Task: estimate the ML-r2SCAN result for Al and Mg on each other's sites in MgAuAl4 (Cmcm) (charge: 0).
Answer: formation energy of a close antisite pair 0.67 eV

Task: estimate the ML-r2SCAN result for Ru and Ti on each other's sites in Ti5Ru6Bi2 (I4/mmm) (charge: 0).
Answer: formation energy of a close antisite pair 1.48 eV

Q: What does ML-r²SCAN+rVV10 give for the tin–silicon anti-site defect pair in monoclinic SnSiS3 (P2_1/c) (charge: 0)?
A: The formation energy of a close antisite pair is 2.04 eV.

Task: estimate the ML-r²SCAN+rVV10 result for the silver–mercury anti-site defect pair in tetragonal AlGaAg2Hg4Te4Se4 (I-4) (charge: 0).
Answer: formation energy of a close antisite pair 0.11 eV

Q: What does ML-r2SCAN give for the copper–indium anti-site defect pair in cubic SrCu4In (F-43m) (charge: 0)?
A: The formation energy of a close antisite pair is 0.56 eV.

Q: What does ML-r²SCAN+rVV10 give for the lithium–aluminum anti-site defect pair in orthorhombic LiCuAl2S4 (Pmn2_1) (charge: 0)?
A: The formation energy of a close antisite pair is 1.22 eV.

Q: What does ML-r²SCAN+rVV10 give for the nitrogen–oxygen anti-site defect pair in orthorhombic C14H12InN5O8 (Aea2) (charge: 0)?
A: The formation energy of a close antisite pair is 2.26 eV.

Task: estimate the ML-r2SCAN result for the silver–strontium anti-site defect pair in hexagonal SrAg2 (P6/mmm) (charge: 0).
Answer: formation energy of a close antisite pair 2.95 eV

Task: estimate the ML-r2SCAN result for the iridium–tellurium anti-site defect pair in tetragonal Ca4Zn2CrTe4Ir3 (I-4m2) (charge: 0).
Answer: formation energy of a close antisite pair 2.12 eV

Task: estimate the ML-r2SCAN result for the lanthanum–aluminum anti-site defect pair in hexagonal LaNdAl6 (P-6m2) (charge: 0).
Answer: formation energy of a close antisite pair 2.56 eV

Q: What does ML-r2SCAN give for the calcium–hydrogen anti-site defect pair in hexagonal calcium hydroxide bromide (Ca(OH)Br) (P6_3mc) (charge: 0)?
A: The formation energy of a close antisite pair is 2.88 eV.

Task: estimate the ML-r2SCAN result for the barium–niobium anti-site defect pair in hexagonal perovskite Ba5Nb4O15 (charge: 0).
Answer: formation energy of a close antisite pair 4.68 eV